Compound, Space group, Functional, Average ħω_LO [meV]
TiZnRh4SeO12, Cmcm, ML-r2SCAN meta-GGA, 56
Ca4Sb2Se, I-42d, ML-r2SCAN+rVV10 and r2SCAN, 24
Dy(SO3)F, P2_1/c, ML-r2SCAN meta-GGA, 52
samarium gold antimonide Sm3Au3Sb4, R-3, ML-r2SCAN+rVV10 and r2SCAN, 15
barium strontium yttrium oxide BaSr2Y6O12, P-6, ML-r2SCAN meta-GGA, 61
Pb(TeO3)2, Pa-3, ML-r2SCAN meta-GGA, 41
CaLa(O2)2F, Cmcm, ML-r2SCAN meta-GGA, 49
HfAsRuO6, P2221, ML-r2SCAN meta-GGA, 64
aluminum sulfide Al7S10, R32, ML-r2SCAN+rVV10 and r2SCAN, 47
BaCu2Te2, Pnma, ML-r2SCAN meta-GGA, 16
lithium vanadium selenide Li3VSe4, Pnma, ML-r2SCAN+rVV10 and r2SCAN, 34
Ag2WO4, C2/c, ML-r2SCAN meta-GGA, 39
strontium actinium aluminum nitride Sr3AcAl2N5, C2/c, ML-r2SCAN meta-GGA, 48
LaPS4, P-1, ML-r2SCAN+rVV10 and r2SCAN, 29
NaSHfN, P6_3mc, ML-r2SCAN meta-GGA, 51
Ag3MoO3F3, R3, ML-r2SCAN meta-GGA, 32
Sc2Si2O7, P2_1/m, ML-r2SCAN meta-GGA, 83
Zn2VN3, Imm2, ML-r2SCAN meta-GGA, 80
KRbCa2H2C2O8, C2, ML-r2SCAN meta-GGA, 46
ZnP2, P41212, ML-r2SCAN meta-GGA, 33
CaSiO3, R3c, ML-r2SCAN meta-GGA, 90
K2AlCd2InTe6, P2_1, ML-r2SCAN meta-GGA, 16
potassium calcium aluminum fluoride KCaAl2F9, C222_1, ML-r2SCAN meta-GGA, 47
Sn(IO3)4, P-1, ML-r2SCAN meta-GGA, 48
K3CaCo3AlF14, R-3m, ML-r2SCAN meta-GGA, 43
LaSc2SiAsO9, C2/m, ML-r2SCAN meta-GGA, 65
silver lithium zirconium sulfide AgLiZrS3, Cmcm, ML-r2SCAN meta-GGA, 33
BaTb2Si2O7F2, P-1, ML-r2SCAN meta-GGA, 54
RaMg2P2, P-3m1, ML-r2SCAN+rVV10 and r2SCAN, 34
magnesium vanadium oxide Mg2V2O7, C2/m, ML-r2SCAN meta-GGA, 68
silver erbium sulfide AgErS2, R3, ML-r2SCAN meta-GGA, 31
calcium beryllium aluminum oxide Ca3BeAl4O10, Pca2_1, ML-r2SCAN meta-GGA, 65